ML-DFT-r2SCAN gives Sn₂S(101) surface (Pbcn, orthorhombic) a surface energy of 0.27 J/m^2. ML-DFT-r2SCAN predicts that MoNb₇Ti₂Te₁₂Se₄(0001) surface (P-6m2, hexagonal) has a surface energy of 0.46 J/m^2. ML-DFT-r2SCAN predicts that the (100) surface of HoIr2Si2 (P4/nmm) has a surface energy of 1.84 J/m^2. ML-DFT-r2SCAN predicts that PbCs₂S₂(10-1) surface (P-1, triclinic) has a surface energy of 0.13 J/m^2. ML-DFT-r2SCAN predicts that the (001) surface of Y5Al (P4/mmm) has a surface energy of 1.00 J/m^2. ML-DFT-r2SCAN gives CrVScZrSi₂(116) surface (I-4m2, tetragonal) a surface energy of 1.95 J/m^2. ML-DFT-r2SCAN predicts that SrBNb₂O₃P₃(001) surface (P1, triclinic) has a surface energy of 0.59 J/m^2. ML-r²SCAN+rVV10 gives PuBiRb₂Te₄(11-2) surface (P2/m, monoclinic) a surface energy of 0.37 J/m^2.